Surrogate-model predictions

compound & symmetry & system & method & remark & result \\
\hline
diamond cubic Si & - & one Na atom in an interstitial position next to the Cr interstitial & ML-estimated HSE06 & - & binding energy associated with Cr_i(+1) + Na_i(+1) → Cr_i–Na_i(+2) -0.18 eV \\
Y2O3 & Ia-3 & migration of interstitial Mg, bixbyite, charge 0 & estimated r2SCAN & - & migration barrier 1.03 eV \\
wurtzite AlN & - & Zn atom occupying an Al site beside Na substituting for Al & surrogate HSE06 & - & fixed-charge binding energy for Na_Al(0) + Zn_Al(-1) → Na_Al–Zn_Al(-1) 0.4 eV \\
zinc-blende BN & - & 1NN complex of Ca occupying one B site with one F atom in place of a host N atom & ML-estimated HSE06 & shallow levels aren't counted & energy of the 0/-1 transition above the valence band top 4.51 eV \\
wurtzite GaN & - & vacancy of Ga next to interstitial K & ML-predicted HSE06 & shallow levels aren't counted & ε(-1/-2) − E_V 1.63 eV \\
zinc-blende GaP & - & N(i)^0 & ML-estimated r2SCAN & - & rate-limiting migration barrier 1.32 eV \\
α-Al2O3 & - & nearest-neighbour pair of Sc substituting for Al and the N_i defect & ML-predicted HSE06 & - & E_B (neutral) 0.4 eV \\
anatase (TiO2) & - & interstitial Cr next to interstitial Cr & surrogate HSE06 & shallow levels aren't counted & +4/+3 level, VBM-referenced 2.53 eV \\
SiC & P63mc & vanadium migration by the interstitial mechanism, 4H, charge 0 & ML-r²SCAN & - & migration barrier 2.89 eV \\
tetragonal SrTiO3 & - & C_O-Cl_i complex & surrogate HSE06 & - & stabilization energy of the pair in C_O(+4) + Cl_i(-1) → C_O–Cl_i(+3) 0.84 eV \\
β-Ga2O3 & - & complex of substitutional molybdenum on the gallium sublattice and the gallium vacancy & ML-HSE06 & - & charge-neutral pair binding energy 4.72 eV \\
quartz-type GeO2 & - & beryllium in place of one germanium atom next to a Ti_Ge substitution & ML-estimated HSE06 & shallow levels aren't counted & ε(0/-1) − E_V 2.44 eV \\
monoclinic HfO2 & - & B_Hf-S_O complex & surrogate HSE06 & shallow levels aren't counted & +1/-1 thermodynamic level (from VBM) 2.49 eV \\
rutile SnO2 & - & nearest-neighbor pair of Zr in place of one Sn atom and Ga substituting for Sn & ML-estimated HSE06 & shallow levels aren't counted & +1/0 charge-state transition energy above the VBM 0.37 eV \\
hafnon (HfSiO4) & - & substitutional boron on the hafnium sublattice paired with a hydrogen atom at an interstitial site & ML-HSE06 & - & defect-pair binding energy for B_Hf(-3) + H_i(-1) → B_Hf–H_i(-4) 0.17 eV \\
B4 ZnO & - & C on O's site next to F on O's site & ML-estimated HSE06 & shallow levels aren't counted & +3/+1 level below the conduction band minimum 2.15 eV \\
hexagonal La2O3 & - & first-neighbour pair formed by Ge substituting for La and Cu at an interstitial site & ML-HSE06 & shallow levels aren't counted & transition level above valence band (0/-2) 4.23 eV \\
W & - & O substituting W and migrating via a W vacancy, bcc & ML-r2SCAN & - & migration barrier 1.79 eV \\
2H-MoS2 & P63/mmc & Ca substituting for Mo immediately neighbouring Sb occupying one Mo site & surrogate HSE06 & - & binding energy (positive if they attract) (Ca_Mo(-2) + Sb_Mo(-1) → Ca_Mo–Sb_Mo(-3)) -0.75 eV \\
monoclinic ZrO2 & P21/c & Li_i-Na_i pair & ML-HSE06 & shallow levels aren't counted & transition level above valence band (+2/0) 4.79 eV \\
Y3Al5O12 & - & Zr interstitial in the +2 charge state, garnet & ML-predicted r2SCAN & - & migration barrier 1.43 eV \\
zinc-blende GaAs & - & Al on Ga's site next to Si on As's site & ML-estimated HSE06 & - & neutral-state association energy -0.09 eV \\
C & Fd-3m & interstitial F next to interstitial vanadium (V, which isn't a vacancy) & estimated HSE06 & - & binding energy of the complex ((F_i-vanadium_i)⁰ from F_i⁻¹ + vanadium_i⁺¹, positive = bound) 2.06 eV \\
ZnS & - & Cu in interstitial configuration with charge +2, zinc-blende & ML-HSE06 & - & migration barrier 0.48 eV \\
bixbyite Sc2O3 & - & one Fe atom in place of a host Sc atom and Fe occupying one Sc site side by side & surrogate HSE06 & shallow levels aren't counted & energy of the +2/+1 transition below the conduction band bottom 4.94 eV \\
zinc-blende ZnSe & - & Br(Se) diffusing via V(Se) [+1] & ML-predicted r2SCAN & - & migration barrier 2.28 eV \\
Ge-I & - & Si at a Ge site beside Pd at a Ge site & estimated HSE06 & - & pair binding energy (Pd_Ge(0) + Si_Ge(0) → Pd_Ge–Si_Ge(0)) 0.07 eV \\
rock-salt MgO & - & Cd on Mg's site next to Cu on Mg's site & ML-predicted HSE06 & - & binding energy (positive if they attract) (Fermi level at the valence band's top) -0.33 eV \\
InGaZnO4 & P2/m & Sb occupying one Zn site with an interstitial H atom as its nearest neighbour, an ordered alloy & ML-HSE06 & - & energy gain upon Sb_Zn(+3) + H_i(+1) → Sb_Zn–H_i(+4) -0.98 eV \\
LaAlO3 & R-3c & Ag migration by the interstitial mechanism, rhombohedral, charge 0 & ML-r2SCAN & - & migration energy 1.21 eV \\
CdTe & - & 0 state of interstitial C, zinc-blende & estimated r2SCAN & - & activation energy for migration 0.67 eV \\
zinc-blende InP & - & B_In-Ni_i complex & ML-estimated HSE06 & - & association energy for B_In(0) + Ni_i(+1) → B_In–Ni_i(+1) 0.29 eV \\